Estimated by a model fitted to DFT

* diamond cubic Si (Fd-3m), Pd_Si-Li_i pair: ML-predicted HSE06 binding energy of the complex formed via Pd_Si(-1) + Li_i(+1) + e⁻ → Pd_Si–Li_i(-1) 0.9 eV
* monoclinic HfO2 (P21/c), Nb on Hf's site next to interstitial vanadium (V, which isn't a vacancy): ML-HSE06 association energy ((Nb_Hf-vanadium_i)⁰ formed from Nb_Hf⁰ + vanadium_i⁰, positive = bound) 0.64 eV
* MgO (Fm-3m), Te on the O site paired with a O vacancy with charge 0, rock-salt: ML-r2SCAN migration enthalpy 4.94 eV
* wurtzite GaN, As_Ga-Na_i complex: ML-estimated HSE06 stabilization energy of the pair in As_Ga(0) + Na_i(+1) → As_Ga–Na_i(+1) 0.37 eV
* bulk hexagonal BN, nearest-neighbor pair of a Ni atom at an interstitial site and Sn substituting for B: ML-estimated HSE06 (remark: shallow levels aren't counted) +1/0 level below the conduction band minimum 2.52 eV
* cubic BAs, N on As's site next to O on As's site: ML-HSE06 (remark: shallow levels aren't counted) transition level above valence band (0/-1) 1.31 eV
* beta-Ga2O3 (C2/m), complex of interstitial H and one C atom in an interstitial position at nearest-neighbour separation: ML-estimated HSE06 (remark: shallow levels aren't counted) +2/+1 thermodynamic level (from VBM) 2.47 eV
* zinc-blende GaP, In on Ga's site next to interstitial H: ML-estimated HSE06 binding energy associated with In_Ga(0) + H_i(-1) → In_Ga–H_i(-1) 0.09 eV
* Si2N2O (Cmc21), Sn on the Si sublattice and a single La atom replacing Si side by side: ML-HSE06 complex binding energy for total charge +1 0.45 eV
* wurtzite AlN, B on Al's site next to interstitial Cl: surrogate HSE06 (remark: shallow levels aren't counted) (+1/0) level measured from the valence band maximum 3.11 eV
* 4H-SiC (P63mc), complex of a Bi_C substitution and interstitial K: estimated HSE06 (remark: shallow levels aren't counted) +2/0 ionization level above the VBM 2.11 eV
* wurtzite BeO (P63mc), Cl on O's site next to Mg on Be's site: ML-estimated HSE06 energy lowering upon pairing, Cl_O(-1) + Mg_Be(-2) → Cl_O–Mg_Be(-3) 0.97 eV
* α-Al2O3, vacancy of Al next to interstitial O: surrogate HSE06 (remark: shallow levels aren't counted) -3/-5 ionization level above the VBM 5.18 eV
* ZrO2 (P42/nmc), Zn migration by the interstitial mechanism, tetragonal, charge 0: estimated HSE06 diffusion barrier 1.27 eV
* 2H-MoS2, F on S's site next to Sn on Mo's site: surrogate HSE06 binding energy for E_F pinned at the conduction band's bottom 0.68 eV
* zinc-blende InP (F-43m), V_In defect directly beside the O_P substitutional defect: ML-HSE06 (remark: shallow levels aren't counted) 0/-1 level, VBM-referenced 0.43 eV